A fitted model's guesses for materials that may not exist:

* ThPt4Ge12 (space group Im-3): ML-r²SCAN ΔH_f -0.4 eV/atom
* Ti2Zn4Cu6Ni3 (space group Pmmm): ML-r²SCAN ΔH_f -0.2 eV/atom
* BaAg (space group Pnma), (210)-oriented surface: ML-r²SCAN surface energy σ 0.4 J m-2
* orthorhombic Cu2SnTe3(010) with a MAX-phase Zr2InN(0001) overlayer: ML-r²SCAN+rVV10 (remark: this method failed a lab check) W_sep 2.7 J m-2